Surrogate-model predictions

With ML-predicted r²SCAN+rVV10, we obtain for the R-3m Ti5Al2C3 (0001)/Fm-3m ScSb (100) interface an ideal work of separation of 2.71 J/m^2. Calculations on Fd-3m NdPt2(100) on P63/mmc Ta2GaC(0001) with ML-predicted r²SCAN+rVV10 yield an ideal work of separation of 4.19 J/m^2. With ML-predicted r²SCAN+rVV10, we obtain for the Fm-3m NbN (100)/Cmcm CaPtO3 (010) interface (remark: this method failed a lab check: work of separation) an ideal work of separation of 1.8 J/m^2. Calculations on P63/mmc Tm(10-11) on Fm-3m Pt(111) with ML-predicted r²SCAN+rVV10 yield an ideal work of separation of 5.26 J/m^2.